{"formula": "LaSbO4 (lanthanum orthoantimonate)", "sg": "#14", "case": "(010) facet", "xc": "ML-r2SCAN+rVV10", "VBM depth below vacuum [eV]": 6.69}
{"formula": "NbWNi6", "sg": "#123", "case": "(110) facet", "xc": "ML-r2SCAN", "work function φ [eV]": 4.64}
{"formula": "Nb21.6Al9.7O68.7 glass", "xc": "ML-r2SCAN+rVV10", "remark": "a learned potential made the glass", "formation energy [eV/atom]": -2.93}
{"formula": "BaSrMg2Ge2", "sg": "#79", "case": "(112) facet", "xc": "ML-r2SCAN", "surface energy [J m-2]": 0.69}
{"formula": "Rh2Si on GaN(10-10)", "xc": "ML-r2SCAN", "interfacial energy [J m-2]": 1.68}
{"formula": "NaCl-type InTe(111) contact to trigonal Pd3P2S8(0001)", "xc": "ML-r2SCAN+rVV10 with HSE06 band edges", "remark": "this method failed a lab check", "n-type Schottky barrier [eV]": 0.39}
{"formula": "germanium-silicon-selenium-sulfur glass (24 at.% Ge, 7 at.% Si, 33 at.% Se and 36 at.% S)", "xc": "ML-r2SCAN+D3", "remark": "a learned potential made the glass", "estimated band gap E_g excluding band-tail states [eV]": 2.06}
{"formula": "CsHo2Se3", "sg": "#194", "xc": "ML-r2SCAN, from the Fermi surface", "average plasma frequency ω_p [eV]": 2.88}
{"formula": "Hf21Si11Ti1.3O66.7 glass", "xc": "ML-r2SCAN+rVV10", "remark": "a learned potential made the glass", "formation energy [eV/atom]": -3.43}
{"formula": "a-Be0.5Ti0.5O1.71Zn0.19/GaN heterojunction", "xc": "ML-r2SCAN with hybrid band edges", "remark": "a learned potential made the glass; this method failed a lab check", "CBM of the insulator relative to the semiconductor [eV]": 1.04}
{"formula": "MgS/In0.3125Al0.5625Ga0.125P on InP(001)", "xc": "ML-HSE06 + SOC", "remark": "this method failed a lab check", "VBM of the first layer relative to the second layer [eV]": -1.81}
{"formula": "Sr2Au4Sn3As", "sg": "#6", "xc": "ML-r2SCAN", "formation energy [eV/atom]": -0.56}